## melt-quenched amorphous B–C–N–H (57 at.% B, 14 at.% C, 15 at.% N and 14 at.% H, density 2.468 g/cm³)
ML-r²SCAN+rVV10 results
remark: a learned potential made the glass
formation energy: -0.1 eV/atom

## a-Fe0.73Co0.06B0.11P0.1
ML-r²SCAN results
remark: a learned potential made the glass
formation energy: 0.0 eV/atom

## melt-quenched amorphous Pb0.76Ge0.21Nb0.03O1.255
ML-r²SCAN+rVV10 results
remark: a learned potential made the glass
formation energy: -1.5 eV/atom

## a-Fe0.65Si0.07P0.16C0.12
ML-r²SCAN results
remark: a learned potential made the glass
formation energy: 0.0 eV/atom

## amorphous Si45Zr32Ge15Al8 oxide
ML-r²SCAN+rVV10 results
remark: a learned potential made the glass
formation energy: -3.0 eV/atom

## amorphous B36H40Zr24 at 2.489 g/cm³
ML-r²SCAN+rVV10 results
remark: a learned potential made the glass
formation energy: -0.2 eV/atom

## melt-quenched amorphous Si–C–H (7 at.% Si, 53 at.% C and 40 at.% H, density 2.166 g/cm³)
ML-r²SCAN+rVV10 results
remark: a learned potential made the glass
formation energy: 0.2 eV/atom

## melt-quenched amorphous Al0.41La0.29Y0.2Zr0.1O1.55
ML-r²SCAN+rVV10 results
remark: a learned potential made the glass
formation energy: -3.6 eV/atom

## melt-quenched amorphous As0.06Sb0.17Se0.68S0.09
ML-r²SCAN+rVV10 results
remark: a learned potential made the glass
formation energy: 0.0 eV/atom

## melt-quenched amorphous Ti0.52Ba0.48O1.52
ML-r²SCAN+rVV10 results
remark: a learned potential made the glass
formation energy: -3.3 eV/atom

## melt-quenched amorphous Si0.71B0.29 (density 2.593 g/cm³)
ML-r²SCAN+rVV10 results
remark: a learned potential made the glass
formation energy: 0.3 eV/atom

## melt-quenched amorphous Hf0.62La0.29Ga0.09O1.81
ML-r²SCAN+rVV10 results
remark: a learned potential made the glass
formation energy: -3.6 eV/atom

## a-Fe0.61W0.24Hf0.15
ML-r²SCAN results
remark: a learned potential made the glass
formation energy: 0.2 eV/atom

## melt-quenched amorphous Ti0.37Zr0.29Si0.17Hf0.17O2
ML-r²SCAN+rVV10 results
remark: a learned potential made the glass
formation energy: -3.4 eV/atom

## amorphous Fe66P17B17
ML-r²SCAN results
remark: a learned potential made the glass
formation energy: -0.1 eV/atom

## melt-quenched amorphous Zr0.53Ge0.29Ti0.18O2
ML-r²SCAN+rVV10 results
remark: a learned potential made the glass
formation energy: -3.0 eV/atom